Rough figures, taken from calculations and perturbed at random

approximate hybrid DFT (HSE06) predicts that an Y-for-Al substitution paired with a C-for-O substitution in alpha-aluminium oxide (R3̄c) has a binding energy (positive if they attract) (between neutral defects) of 0.46 eV.
approximate hybrid DFT (HSE06) predicts that interstitial H next to interstitial N in monoclinic HfO2 (P21/c) (remark: H_i–N_i can rearrange into a lower defect) has a transition level below conduction band (+4/+3) of 5.24 eV.
approximate hybrid DFT (HSE06) gives an Y-for-Zr substitution paired with a Sc-for-Hf substitution in monoclinic hafnium zirconate (Pc) (chemically ordered alloy) a binding energy (positive if they attract) (between neutral defects) of 1.21 eV.